Crystal	Symmetry	Method	Bulk modulus K [GPa]
tetragonal CSb₆Zr₁₀	P4₁2₁2	ML-r2SCAN meta-GGA	118
Ni3SiO5	Pnma	ML-r2SCAN+U	175
monoclinic Al₂Ge₅NbY₂	C2/c	ML-r2SCAN meta-GGA	97
triclinic C₂₄H₃₀Gd₂O₁₈P₆	P1̄	ML-r2SCAN+rVV10	21